Compound  Space group  Case  Theory  Result
Ti-Pd-Zn compound TiPdZn  P63/mmc  -  ML-r2SCAN meta-GGA  450 nm reflectance 54.4 %
Sc-Ir-Hg compound Sc4Ir3Hg2  Cmmm  -  ML-r2SCAN meta-GGA  largest principal plasma frequency 4.58 eV
Th-Mn-Ag compound ThMn2Ag3  Cmmm  -  ML-r2SCAN meta-GGA  absolute value of the spin polarization at EF 0.1 %
Ti9Ni4Sb12Pt8  I-42m  -  ML-r2SCAN meta-GGA  effective mass of the electron polaron 1.07 m_0
Ti-Sn-Ir compound Ti3SnIr2  Cmmm  -  ML-r2SCAN meta-GGA  width of the energy range where the principal components of Re ε differ in sign 0.000 eV
Ti-Pb compound Ti2Pb  R-3m  -  ML-r2SCAN meta-GGA  T_vis of a 10 nm film 21.8 %
zirconium titanium tin sulfide Zr2TiSn6S12  Pmma  T = 300 K  ML-r²SCAN+rVV10  median heat-carrier lifetime 6.1 ps
Ca6Mg9Zn2Cd3O20  Cm  -  ML-r²SCAN + SOC  VB spin splitting 0.02 meV
MoTcSe2S2  P-3m1  -  ML-r²SCAN+rVV10  incompressibility K 37 GPa
Al3Pd2NiTiGa2  Amm2  -  ML-r2SCAN meta-GGA  stiffness coefficient c11 215 GPa
tantalum neptunium telluride Ta3Np2Te5  I-43m  -  ML-r²SCANh  predicted lowest direct bandgap 1.00 eV
Mg5NiIr6  Pmc21  -  ML-r2SCAN meta-GGA  T_vis of a 10 nm film 25.5 %